Estimated by a model fitted to DFT

estimated HSE06 predicts that B on Hf's site next to interstitial Cu in baddeleyite-type HfO2 (remark: shallow levels aren't counted) has a transition level above valence band (-1/-2) of 4.8 eV.
ML-estimated hybrid DFT (HSE06) gives the complex formed by vanadium at an interstitial site and a chlorine atom occupying a carbon lattice site in 4H-silicon carbide (P6₃mc, #186) a binding energy (positive if they attract) (Cl_C(+3) + vanadium_i(+2) → Cl_C–vanadium_i(+5)) of -2.1 eV.
ML-predicted HSE06 gives F on Se's site next to P on Se's site in 2H-WSe2 an association energy for F_Se(0) + P_Se(-1) → F_Se–P_Se(-1) of 0.18 eV.
estimated HSE06 gives interstitial F next to interstitial K in α-quartz SiO2 (remark: shallow levels aren't counted) a 0/-2 thermodynamic level (from VBM) of 7.41 eV.
estimated HSE06 predicts that Mg substituting for Ga in the first coordination shell of a vacant Ga site in wurtzite GaN (P63mc) (remark: shallow levels aren't counted) has a transition level above valence band (-1/-2) of 1.76 eV.
estimated r2SCAN gives W interstitial, q = +1 in zinc-blende GaSb a migration enthalpy of 0.94 eV.
surrogate HSE06 predicts that B on Ca's site next to Si on F's site in CaF2 (Fm-3m) (remark: shallow levels aren't counted) has a thermodynamic +2/+1 level above the valence band of 4.44 eV.
ML-predicted HSE06 gives the Sn_C-Ni_i complex in diamond a binding energy evaluated at mid-gap of 0.55 eV.